Estimated by a model fitted to DFT

monoclinic hafnium oxide, Hf–Si defect pair (Hf(O)–Si(Hf)) by estimated hybrid DFT (HSE06) (remark: shallow levels aren't counted) -> (2-/3-) charge transition level below the CBM 0.28 eV
monoclinic ZrO2 (P21/c), Ta on Zr's site next to interstitial Na by ML-estimated hybrid DFT (HSE06) -> pair binding energy for Ta(Zr)^0 + Na(i)^- ⇌ (Ta(Zr)-Na(i))^- (> 0 is attractive) 0.32 eV